Predictions of a model fitted to DFT for possibly hypothetical materials (not calculations)

[ML-r2SCAN on a learned potential's paths] calcium cyanamide (I-42d), interstitial Ca diffusion, ion charge: 2, path: the easiest: migration barrier = 0.4 eV
[ML-DFT-r2SCAN] Ga in Cu at 700 K: free energy of segregation to grain boundaries = -0.2 eV
[ML-r2SCAN with HSE06 band edges] YRhTiO₅ (Cmc2₁), Al-on-Ti substitution (AlTi), in the growth regime where the defect forms most readily (remark: further charges may be stable): formation energy with Fermi level in mid gap = 0.0 eV
[ML-DFT-HSE06] KNbGe₂S₇ (P4bm): electronic permittivity = 5.0
[ML-HSE06 with spin–orbit coupling] Ga₀.₃₇₅In₀.₆₂₅As/InP₀.₈₁₂₅As₀.₁₈₇₅ heterojunction grown on GaAs(001) (remark: this method failed a lab check): electron barrier from the first layer into the second = 0.2 eV
[ML-r2SCAN+rVV10 with HSE06 band edges] MgAl₂O₄(001) (spinel type)–Al₃Sc(111) interface: electron barrier = 2.8 eV
[ML-r2SCAN with hybrid band edges] amorphous La0.8Al0.2O1.5 on GaSb (remark: a learned potential made the glass; this method failed a lab check): electron barrier = 2.4 eV
[ML-DFT-r2SCAN] ZnHg2S3 (Cc), (22-1) surface: surface energy = 0.3 J/m2